Estimated by a model fitted to DFT

ML-r²SCAN+rVV10 run on P4132 Nb3Al2C(100) on Pnma Co2Si(100) finished: work of interfacial separation = 5.5 J m⁻²
ML-r²SCAN+rVV10 run on Fd-3m Ge(100) on R-3m CuInO2(01-12) finished: work of interfacial separation = 1.2 J m⁻²
ML-r²SCAN+rVV10 run on cubic MgAg(111)/cubic NaCl(100) (remark: this method failed a lab check: work of separation) finished: work of interfacial separation = 0.4 J m⁻²
ML-r²SCAN+rVV10 run on P-421m BaSe3(101) on I4/mmm Sr4As2O(101) finished: work of interfacial separation = 1 J m⁻²
ML-r²SCAN+rVV10 run on tetragonal V8N(100)/tetragonal TaO2(100) finished: work of interfacial separation = 3.2 J m⁻²
ML-r²SCAN+rVV10 run on Fm-3m Au(111) on P63mc MgTe(11-20) (remark: this method failed a lab check: work of separation) finished: work of interfacial separation = 1 J m⁻²
ML-r²SCAN+rVV10 run on hexagonal Mo2GaC(0001)/orthorhombic MoO3(100) (remark: this method failed a lab check: work of separation) finished: work of interfacial separation = 2.5 J m⁻²
ML-r²SCAN+rVV10 run on hexagonal Cd(10-10)/tetragonal Sn(110) finished: work of interfacial separation = 1.1 J m⁻²
ML-r²SCAN+rVV10 run on CoAl(110) on BiOCl(001) (matlockite structure) (remark: this method failed a lab check: a work of adhesion's change between two substrates) finished: work of separation (WoS) = 0.4 J m⁻²
ML-r²SCAN+rVV10 run on I4/mmm NbGa3(001) on Fm-3m Fe3Si(110) finished: work of interfacial separation = 3.5 J m⁻²
ML-r²SCAN+rVV10 run on Fd-3m LaNi2(111) on Pm-3m MgPd(111) finished: work of interfacial separation = 2.4 J m⁻²
ML-r²SCAN+rVV10 run on Pnma LaFeO3(100) on Fm-3m MgSe(100) finished: work of interfacial separation = 1.1 J m⁻²
ML-r²SCAN+rVV10 run on hexagonal CdSe(0001)A/cubic PbS(111) finished: work of interfacial separation = 0.5 J m⁻²
ML-r²SCAN+rVV10 run on P4/nmm Ta2Se(001) on R-3 ZnSnF6(11-20) (remark: this method failed a lab check: work of separation) finished: work of interfacial separation = 0.5 J m⁻²
ML-r²SCAN+rVV10 run on cubic PbS(110)/cubic Th3P4(110) finished: work of interfacial separation = 1.3 J m⁻²
ML-r²SCAN+rVV10 run on cubic LaZn(111)/fcc Pt(100) finished: work of interfacial separation = 4.5 J m⁻²